Surrogate-model predictions

TiAlN2(001) [rock salt (100)] grown on ScPt3(111); surrogate r2SCAN+rVV10; work of separation: 3.18 J/m²
Fm-3m PtSn2(110) on P6/mmm YCo5(11-21); surrogate r2SCAN+rVV10; work of separation: 2.72 J/m²
P63/mmc Be(0001) on C2/m Lu2Si2O7(110); surrogate r2SCAN+rVV10 (remark: this method failed a lab check: work of separation); work of separation: 0.85 J/m²
P63/mmc LaSeF(10-10) on P-3m1 Pr2O2Se(01-11); surrogate r2SCAN+rVV10; work of separation: 0.77 J/m²
P6/mmm ThIr5(0001) on P312 SrGeTeO6(11-20); surrogate r2SCAN+rVV10 (remark: this method failed a lab check: work of separation); work of separation: 2.88 J/m²
Y2SiO5(10-1) grown on InSe(0001) [P-6m2]; surrogate r2SCAN+rVV10; work of separation: 0.26 J/m²
K(110) on GeO2(101) (rutile structure); surrogate r2SCAN+rVV10 (remark: this method failed a lab check: a work of adhesion's change between two substrates); work of separation: 1.26 J/m²
Pnma SnSe(100) on I-42d CuAlS2(101); surrogate r2SCAN+rVV10; work of separation: 0.4 J/m²
PtIn2(111) grown on MgGeP2(100); surrogate r2SCAN+rVV10 (remark: this method failed a lab check: work of separation); work of separation: 1.23 J/m²
SrAg5(11-21) grown on Nb3S4(10-10); surrogate r2SCAN+rVV10; work of separation: 1.39 J/m²
R-3m RbHoSe2(10-14) on Pm-3m RbCaF3(110); surrogate r2SCAN+rVV10; work of separation: 0.63 J/m²
Pbca ZnSb(010) on Pna21 BiInO3(010); surrogate r2SCAN+rVV10; work of separation: 0.88 J/m²
ZnAl2O4(110) grown on SrF2(110); surrogate r2SCAN+rVV10; work of separation: 1.09 J/m²
NbGe2(10-10) grown on GeAsSe(001); surrogate r2SCAN+rVV10 (remark: this method failed a lab check: work of separation); work of separation: 1.17 J/m²
P-6m2 WC(10-10) on Pnma PdGe(011); surrogate r2SCAN+rVV10; work of separation: 2.22 J/m²
Ru(0001)/CaWO4(001) stack; surrogate r2SCAN+rVV10 (remark: this method failed a lab check: a work of adhesion's change between two substrates); work of separation: 0.94 J/m²
MgTe2(100) grown on t-ZrO2(001); surrogate r2SCAN+rVV10; work of separation: 0.68 J/m²
AlN(0001)A grown on 6H SiC(0001)A; surrogate r2SCAN+rVV10; work of separation: 4.97 J/m²
Nb3Si2(100) grown on Ca3PN(110); surrogate r2SCAN+rVV10 (remark: this method failed a lab check: work of separation); work of separation: 1.97 J/m²
Ti2N(110) grown on V6Si5(011); surrogate r2SCAN+rVV10; work of separation: 4.49 J/m²
P63/mmc Hf3Al3C5(0001) on P63/mmc BaNiO3(10-10); surrogate r2SCAN+rVV10 (remark: this method failed a lab check: work of separation); work of separation: 2.94 J/m²
MgSe(100) grown on Cu2ZnGeTe4(100); surrogate r2SCAN+rVV10; work of separation: 0.2 J/m²
Ru7B3(0001) grown on Rh2P(111); surrogate r2SCAN+rVV10; work of separation: 3.72 J/m²
Ti8C5(01-15) grown on Ta5B6(010); surrogate r2SCAN+rVV10; work of separation: 4.52 J/m²
R-3c Al2O3(01-12) on C2/m HgCdO2(11-1); surrogate r2SCAN+rVV10; work of separation: 1.77 J/m²
MoP(0001) grown on TaC(100); surrogate r2SCAN+rVV10; work of separation: 3.94 J/m²
Sn(100) grown on TaO2(101); surrogate r2SCAN+rVV10; work of separation: 1.07 J/m²
4H SiC(0001)B grown on RbSmO2(0001); surrogate r2SCAN+rVV10; work of separation: 0.73 J/m²
P-3m1 Ta2C(10-10) on I4/mmm Ba3In2O6(001); surrogate r2SCAN+rVV10 (remark: this method failed a lab check: work of separation); work of separation: 2.16 J/m²
HfIr3(100) grown on Li(100); surrogate r2SCAN+rVV10; work of separation: 3.55 J/m²
Cmcm Ta3N5(001) on Cmce P(010); surrogate r2SCAN+rVV10; work of separation: 0.51 J/m²
Rb2Te(110) grown on CaCrO4(101); surrogate r2SCAN+rVV10; work of separation: 0.56 J/m²